Properties predicted by machine learning for possibly hypothetical materials:

[ML-r2SCAN+rVV10] Ru (11-20)/ML InSe junction: ideal work of separation (unrelaxed) = 4.3 J/m^2
[ML-r2SCAN] α-Al, Ga at infinite dilution: solution energy relative to the elemental solute = 0.3 eV